{"compound": "Lu4Al2Ge2O13", "space_group": "P42_12", "method": "ML-HSE06 hybrid DFT", "estimated band gap [eV]": 5.79}
{"compound": "RbK2AlF6", "space_group": "P2_1/c", "method": "ML-HSE06 hybrid DFT", "estimated band gap [eV]": 8.91}
{"compound": "C14Cl24N2O16Mo2", "space_group": "P2_1", "method": "ML-HSE06 hybrid DFT", "estimated band gap [eV]": 2.54}
{"compound": "Tl2ZnCl4", "space_group": "Pnma", "method": "ML-HSE06 with spin-orbit coupling", "estimated band gap [eV]": 4.63}
{"compound": "CuMn6FeO8", "space_group": "P4/mmm", "method": "ML-HSE06 hybrid DFT", "estimated band gap [eV]": 0.45}
{"compound": "Mg3Ga4O9", "space_group": "C2/m", "method": "ML-HSE06 hybrid DFT", "estimated band gap [eV]": 4.51}
{"compound": "CsBiMoSe5", "space_group": "P21", "method": "ML-DD-RSH-CAM with spin-orbit coupling", "estimated band gap [eV]": 1.47}
{"compound": "BeHg2Po4Te5", "space_group": "P4bm", "method": "ML-GW (G₀W₀@HSE06)", "estimated band gap [eV]": 0.56}
{"compound": "Ti9SnC8S2", "space_group": "P-3m1", "method": "ML-HSE06 hybrid DFT", "estimated band gap [eV]": 0.00}
{"compound": "LiMgIn2O5", "space_group": "P1", "method": "ML-GW (G₀W₀@r2SCAN)", "estimated band gap [eV]": 3.27}
{"compound": "SrV6O11", "space_group": "Cc", "method": "ML-HSE06 hybrid DFT", "estimated band gap [eV]": 1.37}
{"compound": "CaY3S4", "space_group": "P6mm", "method": "ML-HSE06 hybrid DFT", "estimated band gap [eV]": 0.00}